Formula; Functional; Remark; Gate electrode EWF [eV]
interface between Bi3Lu and a-Al2O3; ML-DFT (r2SCAN); "a learned potential made the glass; this method failed a lab check"; 3.87
interface between Ti3Ca and a-Al2O3; ML-DFT (r2SCAN); "a learned potential made the glass; this method failed a lab check"; 3.25